Surrogate-model predictions for possibly hypothetical materials.

| formula | space group | functional | remark | theoretical minimum κL [W/(m·K)] |
|---|---|---|---|---|
| C17H14ClNO2 | P-1 | ML-r2SCAN+rVV10 | - | 0.91 |
| Zr2Pd | I4/mcm | ML-r2SCAN meta-GGA | probably metallic, and in good metals electrons carry most of the heat | 0.547 |
| BaAgCo2Ge | I4mm | ML-r2SCAN meta-GGA | probably metallic, and in good metals electrons carry most of the heat | 0.532 |
| Hf3B2 | Cmcm | ML-r2SCAN meta-GGA | probably metallic, and in good metals electrons carry most of the heat | 1.05 |
| Ce3RuSn6 | Cmcm | ML-r2SCAN meta-GGA | probably metallic, and in good metals electrons carry most of the heat | 0.496 |
| Sc2GaSi3 | Imm2 | ML-r2SCAN meta-GGA | probably metallic, and in good metals electrons carry most of the heat | 1.17 |
| BiAsTe | Pnma | ML-r2SCAN+rVV10 | - | 0.368 |
| Al3ZnGa2Cu3Si3 | P4/mmm | ML-r2SCAN meta-GGA | probably metallic, and in good metals electrons carry most of the heat | 0.97 |
| TlSrF3 | Pm-3m | ML-r2SCAN meta-GGA | - | 0.535 |
| Ru2In7Sn | P-4m2 | ML-r2SCAN meta-GGA | probably metallic, and in good metals electrons carry most of the heat | 0.521 |
| CaPt5Sb2 | Immm | ML-r2SCAN meta-GGA | probably metallic, and in good metals electrons carry most of the heat | 0.510 |
| Cu6GeAu | R3 | ML-r2SCAN meta-GGA | probably metallic, and in good metals electrons carry most of the heat | 0.85 |
| AlMoSbO6 | P-31c | ML-r2SCAN meta-GGA | - | 1.94 |
| TiRu6Si5 | Cmmm | ML-r2SCAN meta-GGA | probably metallic, and in good metals electrons carry most of the heat | 1.50 |
| Mo4WFe5 | P4/mmm | ML-r2SCAN meta-GGA | probably metallic, and in good metals electrons carry most of the heat | 1.15 |
| GaAlVO4 | Imma | ML-r2SCAN+U | - | 2.09 |